crystal & symmetry & functional & g(E$_{F}$) [per eV per atom] \\
\hline
Tb$_{3}$Al$_{7}$Ge$_{4}$ & C2/m & ML-r2SCAN & 0.323 \\